Estimated by a model fitted to DFT

Calculations on the F_O-I_O complex in monoclinic HfO2 with ML-predicted HSE06 yield a fixed-charge binding energy for F_O(+1) + I_O(+3) → F_O–I_O(+4) of -0.25 eV.
With ML-estimated HSE06, we obtain for Be on In's site next to a vacancy of O in cubic In2O3 a binding energy (attraction positive) for Be_In(-1) + v_O(+2) → Be_In–v_O(+1) of 1.74 eV.
With ML-predicted HSE06, we obtain for the K interstitial in the first coordination shell of an interstitial Na atom in low quartz (SiO2) an energy lowering upon pairing, K_i(+1) + Na_i(+1) → K_i–Na_i(+2) of -0.96 eV.
Calculations on Lu on Ga's site next to Mo on Ga's site in β-Ga2O3 with ML-estimated HSE06 yield a binding energy (positive if they attract) (Fermi level at the host's own trapped hole's level) of 0 eV.
Calculations on the Sc_Al-Y_Al pair in wurtzite AlN (P63mc) with ML-HSE06 yield a complex binding energy with E_F at the valence band's top of 0 eV.
Calculations on the nearest-neighbour configuration of a single O interstitial and substitutional Si on the Sn site in rutile SnO2 with ML-estimated HSE06 yield an energy lowering upon pairing, Si_Sn(0) + O_i(0) → Si_Sn–O_i(0) of 0.79 eV.
With surrogate HSE06, we obtain for the first-neighbour pair formed by substitutional Sn on the Al site and the B-on-Al substitution in α-Al2O3 a neutral binding energy of 0.63 eV.
Calculations on W on Ga's site next to interstitial Ga in wurtzite GaN with estimated HSE06 yield a complex binding energy for total charge +3 of 0.67 eV.
With ML-estimated HSE06, we obtain for a complex of a single O atom replacing C and a single Sc atom replacing Si at nearest-neighbour separation in 4H-SiC a Fermi-level-dependent binding energy at mid-gap of 2.41 eV.
Calculations on a nearest-neighbor pair of a Cu_i interstitial and an Al atom occupying a Zr site in HfZrO4 (Pc) (an ordered alloy) with ML-estimated HSE06 yield a fixed-charge binding energy for Al_Zr(0) + Cu_i(+2) → Al_Zr–Cu_i(+2) of 1.06 eV.
Calculations on hafnium in place of one aluminum atom paired with an arsenic vacancy in zinc-blende AlAs with surrogate HSE06 yield a binding energy associated with Hf_Al(+1) + v_As(-1) → Hf_Al–v_As(0) of 1.26 eV.
Calculations on P on the Cd site paired with Si on the Cd site in cubic CdTe with ML-predicted HSE06 yield a binding energy (positive if they attract) (between neutral defects) of 0.71 eV.
With surrogate HSE06, we obtain for Ge substituting for Si and substitutional As on the N site on neighbouring sites in β-Si3N4 a defect-pair binding energy for As_N(+1) + Ge_Si(0) → As_N–Ge_Si(+1) of 0.33 eV.
Calculations on substitutional W on the Ti site as a nearest neighbour of the O vacancy in anatase TiO2 with ML-estimated HSE06 yield a defect-pair binding energy for W_Ti(+2) + v_O(+2) → W_Ti–v_O(+4) of -0.29 eV.
With ML-estimated HSE06, we obtain for Fe on Ce's site next to Ti on Ce's site in ceria (CeO2) a fixed-charge binding energy for Fe_Ce(+1) + Ti_Ce(0) → Fe_Ce–Ti_Ce(+1) of 0.34 eV.
Calculations on interstitial Cu next to interstitial Fe in diamond (C) with estimated HSE06 yield a binding energy (positive if they attract) (Fermi level at the valence band's top) of -0.92 eV.